These calculated values have been blurred a little, so none is exact

## alpha-Al2O3 in R-3c, Ge on Al's site next to a vacancy of O
approximate HSE06 results
remark: Ge_Al–v_O(-3) can rearrange into a lower defect; Ge_Al–v_O can rearrange into a lower defect; some electrons of Ge_Al(-3) may be the host's own
pairing energy for Ge_{Al}⁻³ + Vac_{O}⁰ → (Ge_{Al}–Vac_{O})⁻³ (positive if bound): 3.63 eV

## wurtzite aluminum nitride in P6₃mc, complex formed by N-site S and Al-site Ti
approximate HSE06 results
pairing energy for S_{N}⁺¹ + Ti_{Al}⁻¹ → (S_{N}–Ti_{Al})⁰ (positive if bound): 1.32 eV

## monoclinic HfO2 in P21/c, S on O's site next to a vacancy of O
approximate HSE06 results
remark: a level of S_O–v_O may be missing
pairing energy for S_{O}⁺² + Vac_{O}⁺² → (S_{O}–Vac_{O})⁺⁴ (positive if bound): 0.62 eV

## zinc-blende gallium(III) phosphide in F4̄3m, complex formed by P-site O and Ga-site Zn
approximate HSE06 results
pairing energy for Fermi energy at the valence band edge (positive if bound): 1.2 eV